Properties predicted by machine learning for possibly hypothetical materials (not first-principles results):

## amorphous Ge0.6Hf0.4O2 on GaN
ML-r2SCAN with hybrid band edges results
remark: a learned potential made the glass; this method failed a lab check
conduction band offset (Ge₀.₆Hf₀.₄O₂ minus GaN): 1.47 eV

## a-HfO₂/AlGaAs₂
ML-r2SCAN with hybrid band edges results
remark: a learned potential made the glass; this method failed a lab check
conduction band offset (HfO₂ minus AlGaAs₂): 1.33 eV

## a-B₀.₆Si₀.₄O₁.₂₄N₀.₃₁/gallium nitride
ML-r2SCAN with hybrid band edges results
remark: a learned potential made the glass; this method failed a lab check
conduction band offset (B₀.₆Si₀.₄O₁.₂₄N₀.₃₁ minus GaN): 4.18 eV

## a-Ti₀.₉Zr₀.₁O₂/4H-SiC
ML-r2SCAN with hybrid band edges results
remark: a learned potential made the glass; this method failed a lab check
conduction band offset (Ti₀.₉Zr₀.₁O₂ minus 4H-SiC): -0.40 eV

## amorphous B2O3 on Si
ML-r2SCAN with hybrid band edges results
remark: a learned potential made the glass; this method failed a lab check
conduction band offset (B₂O₃ minus Si): 3.71 eV

## a-La₂O₃/InGaAs₂
ML-r2SCAN with hybrid band edges, after melting in r2SCAN results
remark: this method failed a lab check
conduction band offset (La₂O₃ minus InGaAs₂): 2.70 eV

## a-Al₀.₇Ge₀.₃O₁.₆₅/SiGe
ML-r2SCAN with hybrid band edges results
remark: a learned potential made the glass; this method failed a lab check
conduction band offset (Al₀.₇Ge₀.₃O₁.₆₅ minus SiGe): 1.41 eV

## a-Ta₀.₈Y₀.₂P₂.₃/tungsten disulfide monolayer
ML-r2SCAN with hybrid band edges results
remark: a learned potential made the glass; this method failed a lab check
conduction band offset (Ta₀.₈Y₀.₂P₂.₃ minus WS₂): 0.63 eV

## a-Y₀.₇Sc₀.₃O₁.₀₉N₀.₂₇/4H-SiC
ML-r2SCAN with hybrid band edges results
remark: a learned potential made the glass; this method failed a lab check
conduction band offset (Y₀.₇Sc₀.₃O₁.₀₉N₀.₂₇ minus 4H-SiC): -0.02 eV

## a-Al₀.₇In₀.₃O₀.₉₁N₀.₃₉/gallium nitride
ML-r2SCAN with hybrid band edges results
remark: a learned potential made the glass; this method failed a lab check
conduction band offset (Al₀.₇In₀.₃O₀.₉₁N₀.₃₉ minus GaN): -0.04 eV

## amorphous Be0.9Sr0.1O0.86N0.1 on monolayer MoSe2
ML-r2SCAN with hybrid band edges results
remark: a learned potential made the glass; this method failed a lab check
conduction band offset (Be₀.₉Sr₀.₁O₀.₈₆N₀.₁ minus MoSe₂): 3.46 eV

## a-Tm₀.₈Ga₀.₂O₁.₂₉N₀.₁₄/gallium nitride
ML-r2SCAN with hybrid band edges results
remark: a learned potential made the glass; this method failed a lab check; 4f levels left out
conduction band offset (Tm₀.₈Ga₀.₂O₁.₂₉N₀.₁₄ minus GaN): 1.20 eV

## amorphous YZrO4 on 4H-SiC
ML-r2SCAN with hybrid band edges results
remark: a learned potential made the glass; this method failed a lab check
conduction band offset (YZrO₄ minus 4H-SiC): 0.31 eV

## a-Si₀.₉In₀.₁O₁.₉₅/gallium nitride
ML-r2SCAN with hybrid band edges results
remark: a learned potential made the glass; this method failed a lab check
conduction band offset (Si₀.₉In₀.₁O₁.₉₅ minus GaN): 2.45 eV

## a-Ta₀.₉Al₀.₁O₂.₄/indium phosphide
ML-r2SCAN with hybrid band edges results
remark: a learned potential made the glass; this method failed a lab check
conduction band offset (Ta₀.₉Al₀.₁O₂.₄ minus InP): 1.90 eV

## a-Hf₀.₆Pr₀.₄O₁.₃₁N₀.₃₃/4H-SiC
ML-r2SCAN with hybrid band edges results
remark: a learned potential made the glass; this method failed a lab check; 4f levels left out
conduction band offset (Hf₀.₆Pr₀.₄O₁.₃₁N₀.₃₃ minus 4H-SiC): 0.24 eV

## a-Ge₀.₇Sn₀.₃O₂/4H-SiC
ML-r2SCAN with hybrid band edges results
remark: a learned potential made the glass; this method failed a lab check
conduction band offset (Ge₀.₇Sn₀.₃O₂ minus 4H-SiC): -0.92 eV

## amorphous Ti0.8Si0.2O2 on GaP
ML-r2SCAN with hybrid band edges results
remark: a learned potential made the glass; this method failed a lab check
conduction band offset (Ti₀.₈Si₀.₂O₂ minus GaP): 0.40 eV

## a-Nb₀.₉Zr₀.₁O₂.₄₅/4H-SiC
ML-r2SCAN with hybrid band edges results
remark: a learned potential made the glass; this method failed a lab check
conduction band offset (Nb₀.₉Zr₀.₁O₂.₄₅ minus 4H-SiC): -0.18 eV

## amorphous Hf2Nb2O9 on GaAs
ML-r2SCAN with hybrid band edges results
remark: a learned potential made the glass; this method failed a lab check
conduction band offset (Hf₂Nb₂O₉ minus GaAs): 1.00 eV

## a-Ga₀.₈Ta₀.₂O₁.₇/silicon
ML-r2SCAN with hybrid band edges results
remark: a learned potential made the glass; this method failed a lab check
conduction band offset (Ga₀.₈Ta₀.₂O₁.₇ minus Si): 0.08 eV

## a-Hf₀.₇Al₀.₃O₁.₃₅N₀.₃₄/Ge₇Sn
ML-r2SCAN with hybrid band edges results
remark: a learned potential made the glass; this method failed a lab check
conduction band offset (Hf₀.₇Al₀.₃O₁.₃₅N₀.₃₄ minus Ge₇Sn): 2.71 eV

## a-La₀.₈Ti₀.₂O₁.₆/InGaP₂
ML-r2SCAN with hybrid band edges results
remark: a learned potential made the glass; this method failed a lab check
conduction band offset (La₀.₈Ti₀.₂O₁.₆ minus InGaP₂): 1.92 eV

## a-Ca₀.₉Zr₀.₁O₁.₁/4H-SiC
ML-r2SCAN with hybrid band edges results
remark: a learned potential made the glass; this method failed a lab check
conduction band offset (Ca₀.₉Zr₀.₁O₁.₁ minus 4H-SiC): -0.54 eV